According to ML-r2SCAN+rVV10, LaIrIn4 [Cmcm] has a spectral reflectance R(λ) at 633 nm of 59 %.